Within ML-r²SCAN, Pd3RhN8 (space group R3m) is found to have a LSPR quality factor −ε′/ε″ (λ = 633 nm) of 0.13. The (111) surface of Ba5CaO6 (space group C2/m) was studied in ML-r²SCAN, where its predicted electronic band gap of the surface equals 2.31 eV. Within ML-r²SCAN+U, Ga4 Ir1 O9 V1 (space group P-1) is found to have an E(lowest non-FM order) − E(FM) of -5 meV per magnetic atom. Within ML-r²SCAN+rVV10 with HSE06 band edges, a ThIr5(0001) (P6/mmm) contact on TlCl(110) (Pm-3m) (remark: this method failed a lab check) is found to have a barrier height ΦBp of 2.11 eV.